# A fitted model's guesses for materials that may not exist

Zn4Te3Se in P-43m, cubic, Li replacing Zn
functional: ML-r2SCAN+rVV10 with HSE06 band edges
remark: further charges may be stable
transition level above valence band (0/-1): 0.07 eV

V2C/Si(111) Schottky junction, with N segregated at the interface
functional: ML-r2SCAN with HSE06 band edges
remark: this method failed a lab check
electron barrier: 0.52 eV

Ti6Al8Ge6Au in Pmm2, orthorhombic, (121) surface
functional: ML-r2SCAN
work function: 4.35 eV

amorphous aluminum silicon oxynitride (Al0.51Si0.49O1.593N0.102)
functional: ML-r2SCAN
remark: a learned potential made the glass
formation energy: -2.86 eV/atom